| Formula | Method | Remark | Hole barrier from the first layer into the second [eV] |
|---|---|---|---|
| junction between In0.3125Ga0.6875As0.375P0.625 and AlAs1−xPx (x = 0.3125), coherently strained to (001)-oriented GaSb | ML-HSE06 + SOC | this method failed a lab check | 0.35 |
| Al0.25Ga0.75P/Al0.6875Ga0.3125P on GaAs0.75P0.25(001) | ML-HSE06 + SOC | this method failed a lab check | 0.27 |
| junction between Si0.84375Ge0.125Sn0.03125 and Si1−xGex (x = 0.71875), coherently strained to (001)-oriented Si0.25Ge0.75 | ML-HSE06 + SOC | this method failed a lab check | -0.28 |
| junction between GaP and In0.4375Al0.1875Ga0.375As, coherently strained to (001)-oriented AlAs | ML-HSE06 + SOC | this method failed a lab check | -0.30 |